# A fitted model's guesses for materials that may not exist (not calculations)

CdTe (110) covered by NbB by ML-DFT (r2SCAN) -> interface energy 1.8 J/m²
RuO2 on α-Ga2O3(0001) by ML-DFT (r2SCAN) -> interface energy 1.2 J/m²
InGaAs2 (001) covered by Ti3Ga by ML-DFT (r2SCAN) -> interface energy 0.0 J/m²
6H-SiC (0001) covered by LaS by ML-DFT (r2SCAN) -> interface energy 2.1 J/m²
AlGaN2 (10-10) covered by TaNi2Ga by ML-DFT (r2SCAN) -> interface energy 1.5 J/m²
H-terminated diamond (111) covered by ScSi by ML-DFT (r2SCAN) -> interface energy 0.4 J/m²
GaSb (001) covered by VSn2 by ML-DFT (r2SCAN) -> interface energy 0.7 J/m²
InAlP2 (110) covered by CrB by ML-DFT (r2SCAN) -> interface energy 2.0 J/m²
ZrIr2 on c-BN(110) by ML-DFT (r2SCAN) -> interface energy 3.5 J/m²
O-terminated diamond (001) covered by YGe by ML-DFT (r2SCAN) -> interface energy -5.2 J/m²
ScPd3 on ZnSe(110) by ML-DFT (r2SCAN) -> interface energy 0.3 J/m²
Ga on AlP(001) by ML-DFT (r2SCAN) -> interface energy 0.7 J/m²
Ge (111) covered by Hf2Si by ML-DFT (r2SCAN) -> interface energy 0.8 J/m²
O-terminated diamond (001) covered by Yb by ML-DFT (r2SCAN) -> interface energy -6.2 J/m²
ZnO (000-1) covered by InP3 by ML-DFT (r2SCAN) -> interface energy 0.6 J/m²
Si (001) covered by Fe3Si, with segregated Ag by ML-DFT (r2SCAN) -> interface energy 2.0 J/m²
CdTe (001) covered by NbB by ML-DFT (r2SCAN) -> interface energy 1.7 J/m²
Cd2SeTe (001) covered by Sc3RuC4 by ML-DFT (r2SCAN) -> interface energy -0.8 J/m²
Ge (001) covered by TaGe2 by ML-DFT (r2SCAN) -> interface energy 1.3 J/m²
H-terminated diamond (111) covered by ZrRu2 by ML-DFT (r2SCAN) -> interface energy 1.1 J/m²
ZnO (0001) covered by TaIr by ML-DFT (r2SCAN) -> interface energy -0.2 J/m²
GaP (110) covered by PdSn3 by ML-DFT (r2SCAN) -> interface energy 0.8 J/m²
AlAs (001) covered by ScPt3 by ML-DFT (r2SCAN) -> interface energy 0.5 J/m²
Ni2Ge on AlGaAs2(110) by ML-DFT (r2SCAN) -> interface energy 1.1 J/m²
ZnSe (110) covered by OsB2 by ML-DFT (r2SCAN) -> interface energy 1.9 J/m²
ZnS (001) covered by IrSn by ML-DFT (r2SCAN) -> interface energy 1.0 J/m²
RuAl on GaN(10-10) by ML-DFT (r2SCAN) -> interface energy 1.9 J/m²
Hf3Si2 on 6H-SiC(000-1) by ML-DFT (r2SCAN) -> interface energy 1.8 J/m²
CdS (0001) covered by ScSi by ML-DFT (r2SCAN) -> interface energy -1.6 J/m²
YCu2 on AlGaSb2(001) by ML-DFT (r2SCAN) -> interface energy -0.5 J/m²
BeTe (110) covered by Mo3Si by ML-DFT (r2SCAN) -> interface energy 1.8 J/m²
Mo on AlGaN2(000-1) by ML-DFT (r2SCAN) -> interface energy 1.4 J/m²